Machine-learning estimates, not calculations

film of indium monotelluride (110) on pentamolybdenum trisilicide (110) / ML-predicted r2SCAN+rVV10 / ideal work of separation 2.2 J m-2
film of Nb₃B₂ (100) on Ca₃SiO (001) / ML-predicted r2SCAN+rVV10 (remark: this method failed a lab check: work of separation) / ideal work of separation 1.5 J m-2
film of niobium tetratelluride (100) on nickel disilicide (111) / ML-predicted r2SCAN+rVV10 / ideal work of separation 0.6 J m-2
R-3c Zr3O(10-11) on Fm-3m RbBr(100) / ML-predicted r2SCAN+rVV10 (remark: this method failed a lab check: work of separation) / ideal work of separation 0.6 J m-2